Rough figures, taken from calculations and perturbed at random

According to approximate HSE06, a tungsten-on-hafnium substitution in hafnium oxide HfO2 (space group No. 29) has a (0/−1) defect level above the top of the valence band of 4.5 eV.